{"formula": "Zr2AuPtGa2", "sg": "P-6m2, No. 187", "xc": "ML-DFT (r2SCAN)", "formation energy with spin-orbit coupling [eV/atom]": -0.84}
{"formula": "PrScSb2", "sg": "R-3m, No. 166", "xc": "ML-r²SCAN+rVV10", "formation energy with spin-orbit coupling [eV/atom]": -1.25}
{"formula": "TlAcSe2", "sg": "R-3m", "xc": "ML-r²SCAN+rVV10", "formation energy with spin-orbit coupling [eV/atom]": -1.61}
{"formula": "C6H7BrN2O3Ca", "sg": "P2_1/c, No. 14", "xc": "ML-r²SCAN+rVV10", "formation energy with spin-orbit coupling [eV/atom]": -0.72}
{"formula": "Ce2SbS5Br", "sg": "P2_1/c, No. 14", "xc": "ML-DFT (r2SCAN)", "formation energy with spin-orbit coupling [eV/atom]": -1.57}
{"formula": "Ca3Mg3PdAl2", "sg": "P-62m, No. 189", "xc": "ML-DFT (r2SCAN)", "formation energy with spin-orbit coupling [eV/atom]": -0.31}
{"formula": "VNiS3", "sg": "P4mm, No. 99", "xc": "ML-r²SCAN+rVV10", "formation energy with spin-orbit coupling [eV/atom]": -0.75}
{"formula": "Y3MgIr2PtBi2", "sg": "Amm2, No. 38", "xc": "ML-DFT (r2SCAN)", "formation energy with spin-orbit coupling [eV/atom]": -0.79}
{"formula": "KNaMg3Zn3AgSb13", "sg": "P2_1/m, No. 11", "xc": "ML-r²SCAN+rVV10", "formation energy with spin-orbit coupling [eV/atom]": -0.22}
{"formula": "Na7PtSe2Br9O14", "sg": "R-3m, No. 166", "xc": "ML-r²SCAN+rVV10", "formation energy with spin-orbit coupling [eV/atom]": -1.15}
{"formula": "BaPtZn", "sg": "C2/m, No. 12", "xc": "ML-DFT (r2SCAN)", "formation energy with spin-orbit coupling [eV/atom]": -0.67}
{"formula": "MgSc7Mo4O24", "sg": "P-1, No. 2", "xc": "ML-DFT (r2SCAN)", "formation energy with spin-orbit coupling [eV/atom]": -3.03}